Machine-learning estimates, not calculations

At the ML-predicted r2SCAN+rVV10 level, Ti3O(0001) on Ge2ON2(100) (remark: this method failed a lab check: work of separation) shows an ideal work of separation (W_sep) of 4.74 J/m2.

According to ML-predicted r2SCAN+rVV10, Ti5Al2C3(0001) on MgH2(100) (remark: this method failed a lab check: work of separation) has an ideal work of separation (W_sep) of 2.32 J/m2.

According to ML-predicted r2SCAN+rVV10, Ni3P(110) on tetragonal PbTiO3(100) (remark: this method failed a lab check: work of separation) has an ideal work of separation (W_sep) of 1.23 J/m2.

At the ML-predicted r2SCAN+rVV10 level, AgMg(110) in contact with Ta-terminated tungsten carbide-type TaN(10−11) (remark: this method has passed no lab check, and failed one on pairs that react) shows a separation work of 2.77 J/m2.

According to ML-predicted r2SCAN+rVV10, I4/mcm Hf2Ge(211) on I-4 Ni3P(110) has an ideal work of separation (W_sep) of 3.35 J/m2.

At the ML-predicted r2SCAN+rVV10 level, CrB4(101) on LiF(100) (remark: this method failed a lab check: work of separation) shows an ideal work of separation (W_sep) of 0.54 J/m2.

At the ML-predicted r2SCAN+rVV10 level, CuAu3(110) on rhombohedral CuAlO2(01-12) (remark: this method failed a lab check: work of separation) shows an ideal work of separation (W_sep) of 1.08 J/m2.

According to ML-predicted r2SCAN+rVV10, Na(110) on TbNiSb(110) (remark: this method failed a lab check: work of separation) has an ideal work of separation (W_sep) of 1.07 J/m2.

According to ML-predicted r2SCAN+rVV10, ThRh3(100) on rhombohedral CuAlO2(01-12) (remark: this method failed a lab check: work of separation) has an ideal work of separation (W_sep) of 1.6 J/m2.

At the ML-predicted r2SCAN+rVV10 level, MgSiAs2(110) on La2O2Te(102) shows an ideal work of separation (W_sep) of 0.85 J/m2.

According to ML-predicted r2SCAN+rVV10, Im-3m Cs(110) on C2/m BaBiO3(010) (remark: this method failed a lab check: work of separation) has an ideal work of separation (W_sep) of 1.1 J/m2.

At the ML-predicted r2SCAN+rVV10 level, Ca(110) on ZrRu(110) shows an ideal work of separation (W_sep) of 2.02 J/m2.

At the ML-predicted r2SCAN+rVV10 level, W2B(211) on PbClF(001) (remark: this method failed a lab check: work of separation) shows an ideal work of separation (W_sep) of 0.94 J/m2.

At the ML-predicted r2SCAN+rVV10 level, ScB2(10-11) on PdAs2(110) shows an ideal work of separation (W_sep) of 2.39 J/m2.

According to ML-predicted r2SCAN+rVV10, cubic C(111) on CaCO3(0001) has an ideal work of separation (W_sep) of 0.46 J/m2.

According to ML-predicted r2SCAN+rVV10, Fm-3m ThN(100) on P63/mmc YCuO2(10-10) (remark: this method failed a lab check: work of separation) has an ideal work of separation (W_sep) of 1.79 J/m2.

According to ML-predicted r2SCAN+rVV10, Sr(10-10) on La2O2Te(101) (remark: this method failed a lab check: work of separation) has an ideal work of separation (W_sep) of 1 J/m2.

At the ML-predicted r2SCAN+rVV10 level, InBi(001) on Ac(111) shows an ideal work of separation (W_sep) of 1.52 J/m2.

At the ML-predicted r2SCAN+rVV10 level, P42/mnm TaO2(100) on I4/mmm Sr4P2O(101) (remark: this method failed a lab check: work of separation) shows an ideal work of separation (W_sep) of 0.98 J/m2.

According to ML-predicted r2SCAN+rVV10, monoclinic MoO2(10-1) on PtGe(001) has an ideal work of separation (W_sep) of 0.96 J/m2.

According to ML-predicted r2SCAN+rVV10, Fm-3m Al(111) on Pnma LaGaO3(110) (remark: this method failed a lab check: work of separation) has an ideal work of separation (W_sep) of 1.49 J/m2.

At the ML-predicted r2SCAN+rVV10 level, P-3m1 CaCd2Sb2(0001) on P4/nmm LaOF(100) shows an ideal work of separation (W_sep) of 0.83 J/m2.

According to ML-predicted r2SCAN+rVV10, K(111) on RbPrSe2(0001) (remark: this method failed a lab check: work of separation) has an ideal work of separation (W_sep) of 0.41 J/m2.

At the ML-predicted r2SCAN+rVV10 level, PtIn2(111) on RuB2(100) shows an ideal work of separation (W_sep) of 2.3 J/m2.